KErO2 in R-3m by ML-DFT (r2SCAN) -> polaron effective mass m*$_p$ (electron) 1.1 m₀
Li$_8$Ca$_7$Nd$_8$MgF$_{48}$ in R3 by ML-DFT (r2SCAN) -> polaron effective mass m*$_p$ (electron) 14 m₀
YBiTe3 in Ama2 by ML-r2SCAN+rVV10 and r2SCAN -> polaron effective mass m*$_p$ (electron) 0.5 m₀
Ca3Ga2Ti3O12 in Ia-3d by ML-DFT (r2SCAN) -> polaron effective mass m*$_p$ (electron) 6 m₀
HoLiS$_2$ in P3m1 by ML-DFT (r2SCAN) -> polaron effective mass m*$_p$ (electron) 1.0 m₀
Be$_2$Ga$_2$Se$_2$S$_3$ in P2$_1$ by ML-r2SCAN+rVV10 and r2SCAN -> polaron effective mass m*$_p$ (electron) 0.4 m₀
La3Ga5O12 in Ia-3d by ML-DFT (r2SCAN) -> polaron effective mass m*$_p$ (electron) 0.5 m₀
Sb$_2$O$_3$ in P31c by ML-DFT (r2SCAN) -> polaron effective mass m*$_p$ (electron) 1.1 m₀
H$_{16}$C$_{14}$SeS$_3$O$_4$ in C2/c by ML-DFT (r2SCAN) -> polaron effective mass m*$_p$ (electron) 7 m₀
YVO$_4$ in I4$_1$/a by ML-DFT (r2SCAN) -> polaron effective mass m*$_p$ (electron) 8 m₀
SrGe7Te8 in R3m by ML-r2SCAN+rVV10 and r2SCAN -> polaron effective mass m*$_p$ (electron) 0.25 m₀
MgGa$_2$TiO$_6$ in P2/c by ML-DFT (r2SCAN) -> polaron effective mass m*$_p$ (electron) 6 m₀
YBiHgO$_4$ in C2/m by ML-DFT (r2SCAN) -> polaron effective mass m*$_p$ (electron) 1.2 m₀
MgBeSe$_2$ in Pmc2$_1$ by ML-r2SCAN+rVV10 and r2SCAN -> polaron effective mass m*$_p$ (electron) 0.36 m₀
BiCuPtS$_3$ in P2$_1$2$_1$2$_1$ by ML-DFT (r2SCAN) -> polaron effective mass m*$_p$ (electron) 0.4 m₀
Fr2Mg3F8 in C2/m by ML-DFT (r2SCAN) -> polaron effective mass m*$_p$ (electron) 1.4 m₀
TaMnCu$_3$Au$_3$S$_8$ in P$\bar{4}$m2 by ML-DFT (r2SCAN) -> polaron effective mass m*$_p$ (electron) 1.4 m₀
BaYLuGe$_3$O$_{10}$ in Cm by ML-DFT (r2SCAN) -> polaron effective mass m*$_p$ (electron) 0.7 m₀
Nd2Ge2O7 in Fd-3m by ML-DFT (r2SCAN) -> polaron effective mass m*$_p$ (electron) 0.5 m₀
Y$_2$Zr$_2$O$_5$Se$_2$ in I4/mmm by ML-DFT (r2SCAN) -> polaron effective mass m*$_p$ (electron) 1.5 m₀
Be2GeS4 in I-42m by ML-DFT (r2SCAN) -> polaron effective mass m*$_p$ (electron) 0.7 m₀
Lu$_4$Zn$_4$CdS$_{11}$ in P3m1 by ML-r2SCAN+rVV10 and r2SCAN -> polaron effective mass m*$_p$ (electron) 0.6 m₀
SeTiCdS$_3$ in P2$_1$2$_1$2$_1$ by ML-DFT (r2SCAN) -> polaron effective mass m*$_p$ (electron) 2.0 m₀
Ag2Al2SSe3 in C2 by ML-DFT (r2SCAN) -> polaron effective mass m*$_p$ (electron) 0.21 m₀